ML-HSE06+SOC gives the interface of Ge with Ge₀.₆₈₇₅Si₀.₃₁₂₅ (substrate: GaAs(001)) (remark: this method failed a lab check) a valence band lineup (Ge measured from Si₀.₃₁₂₅Ge₀.₆₈₇₅) of 0.23 eV.
ML-HSE06+SOC predicts that the interface of In₀.₂₅Al₀.₇₅As₀.₃₇₅P₀.₆₂₅ with Ga₀.₄₃₇₅Al₀.₅₆₂₅As (substrate: GaAs(001)) (remark: this method failed a lab check) has a valence band lineup (In₀.₂₅Al₀.₇₅As₀.₃₇₅P₀.₆₂₅ measured from Al₀.₅₆₂₅Ga₀.₄₃₇₅As) of -0.36 eV.
ML-HSE06+SOC gives the interface of InP with ZnTe₀.₆₂₅Se₀.₃₇₅ (substrate: In₀.₆₂₅Al₀.₃₇₅As(001)) (remark: this method failed a lab check) a valence band lineup (InP measured from ZnSe₀.₃₇₅Te₀.₆₂₅) of -0.17 eV.
ML-HSE06+SOC predicts that InP0.9375Sb0.0625/In0.0625Al0.9375As0.75Sb0.25 on GaSb(001) (remark: this method failed a lab check) has a valence band lineup (InP₀.₉₃₇₅Sb₀.₀₆₂₅ measured from In₀.₀₆₂₅Al₀.₉₃₇₅As₀.₇₅Sb₀.₂₅) of -0.13 eV.
ML-HSE06+SOC gives the interface of AlSb₀.₃₇₅As₀.₆₂₅ with In₀.₂₅Ga₀.₇₅As₀.₅₆₂₅Sb₀.₄₃₇₅ (substrate: GaSb(001)) (remark: this method failed a lab check) a valence band lineup (AlAs₀.₆₂₅Sb₀.₃₇₅ measured from In₀.₂₅Ga₀.₇₅As₀.₅₆₂₅Sb₀.₄₃₇₅) of -0.40 eV.
ML-HSE06+SOC predicts that Mg0.3125Cd0.6875Se/AlN on AlN(0001) (remark: this method failed a lab check) has a valence band lineup (Mg₀.₃₁₂₅Cd₀.₆₈₇₅Se measured from AlN) of 1.04 eV.
ML-HSE06+SOC predicts that the interface of Sn₀.₀₉₃₇₅Ge₀.₉₀₆₂₅ with In₀.₃₇₅Al₀.₁₂₅Ga₀.₅As₀.₅₆₂₅P₀.₄₃₇₅ (substrate: Si(001)) (remark: this method failed a lab check) has a valence band lineup (Ge₀.₉₀₆₂₅Sn₀.₀₉₃₇₅ measured from In₀.₃₇₅Al₀.₁₂₅Ga₀.₅As₀.₅₆₂₅P₀.₄₃₇₅) of 0.95 eV.
ML-HSE06+SOC predicts that the interface of Ga₀.₁₂₅In₀.₈₇₅P with InP₀.₇₅As₀.₂₅ (substrate: GaAs(001)) (remark: this method failed a lab check) has a valence band lineup (In₀.₈₇₅Ga₀.₁₂₅P measured from InAs₀.₂₅P₀.₇₅) of -0.23 eV.
ML-HSE06+SOC gives the interface of Al₀.₆₈₇₅Ga₀.₃₁₂₅As₀.₂₅P₀.₆₂₅Sb₀.₁₂₅ with InAs (substrate: Al₀.₁₂₅Ga₀.₈₇₅P(110)) (remark: this method failed a lab check) a valence band lineup (Al₀.₆₈₇₅Ga₀.₃₁₂₅As₀.₂₅P₀.₆₂₅Sb₀.₁₂₅ measured from InAs) of -0.83 eV.
ML-HSE06+SOC predicts that Al0.5625Ga0.4375Sb/Cd0.3125Mg0.6875Se on GaSb(001) (remark: this method failed a lab check) has a valence band lineup (Al₀.₅₆₂₅Ga₀.₄₃₇₅Sb measured from Cd₀.₃₁₂₅Mg₀.₆₈₇₅Se) of 1.86 eV.
ML-HSE06+SOC predicts that the interface of Ga₀.₆₈₇₅In₀.₃₁₂₅Sb with AlSb (substrate: AlP(001)) (remark: this method failed a lab check) has a valence band lineup (In₀.₃₁₂₅Ga₀.₆₈₇₅Sb measured from AlSb) of 0.63 eV.
ML-HSE06+SOC gives the interface of Ge₀.₉₀₆₂₅Si₀.₀₉₃₇₅ with Sn₀.₁₂₅Si₀.₈₇₅ (substrate: Ge(110)) (remark: this method failed a lab check) a valence band lineup (Si₀.₀₉₃₇₅Ge₀.₉₀₆₂₅ measured from Si₀.₈₇₅Sn₀.₁₂₅) of 0.35 eV.
ML-HSE06+SOC predicts that Zn0.375Cd0.625Se/Hg0.5Mg0.5S0.625Te0.375 on InP(001) (remark: this method failed a lab check) has a valence band lineup (Zn₀.₃₇₅Cd₀.₆₂₅Se measured from Hg₀.₅Mg₀.₅S₀.₆₂₅Te₀.₃₇₅) of -0.38 eV.
ML-HSE06+SOC gives the interface of Ga₀.₃₇₅In₀.₆₂₅Sb with AlAs (substrate: GaSb(110)) (remark: this method failed a lab check) a valence band lineup (In₀.₆₂₅Ga₀.₃₇₅Sb measured from AlAs) of 1.10 eV.
ML-HSE06+SOC predicts that the interface of Ge with Ge₀.₉₃₇₅Si₀.₀₆₂₅ (substrate: Si₀.₅Ge₀.₅(110)) (remark: this method failed a lab check) has a valence band lineup (Ge measured from Si₀.₀₆₂₅Ge₀.₉₃₇₅) of 0.07 eV.
ML-HSE06+SOC predicts that CdSe/In0.5Ga0.5Sb on GaSb(001) (remark: this method failed a lab check) has a valence band lineup (CdSe measured from In₀.₅Ga₀.₅Sb) of -1.56 eV.